Surrogate-model predictions

According to ML-estimated r2SCAN+rVV10, a film of Ru(10-11) on Cu2HgSiSe4(010) (remark: this method failed a lab check: work of separation) has an ideal work of separation (W_sep) of 2.14 J m⁻².
According to ML-estimated r2SCAN+rVV10, a film of Nb3Sn(100) on AlNbO4(20-1) (remark: this method failed a lab check: work of separation) has an ideal work of separation (W_sep) of 1.17 J m⁻².
At the ML-estimated r2SCAN+rVV10 level, a film of ZnSe(100) on Ga2AsP(001) [zincblende (100)] shows an ideal work of separation (W_sep) of 1.34 J m⁻².
At the ML-estimated r2SCAN+rVV10 level, a film of MgAu(111) on Te2O5(100) (remark: this method failed a lab check: work of separation) shows an ideal work of separation (W_sep) of 3.26 J m⁻².
According to ML-estimated r2SCAN+rVV10, Al3Sc(111) on top of MoN-terminated MoN(11−20) (remark: this method has passed no lab check, and failed one on pairs that react) has a separation work of 3.51 J m⁻².
At the ML-estimated r2SCAN+rVV10 level, Mg(0001) on MoB(112) (α-MoB structure) (remark: this method has passed no lab check, and failed one on pairs that react) shows a separation work of 2.44 J m⁻².
According to ML-estimated r2SCAN+rVV10, Pm-3m KTaO3(110) on R-3m RbLuS2(10-14) has an ideal work of separation (W_sep) of 0.69 J m⁻².
According to ML-estimated r2SCAN+rVV10, a film of ZrTe(10-10) on WSi2(110) has an ideal work of separation (W_sep) of 1.21 J m⁻².